Estimated by a model fitted to DFT

surrogate DFT-HSE06 run on HfO2 (Pca21), Re on Hf's site next to Ti on Hf's site (remark: shallow levels aren't counted) finished: (+3/+2) defect level above the top of the valence band = 2.31 eV